Task: estimate the ML-r2SCAN result for Ba$_2$SrTiAl$_4$O$_{11}$ (No. 176).
Answer: static dielectric constant κ 12.6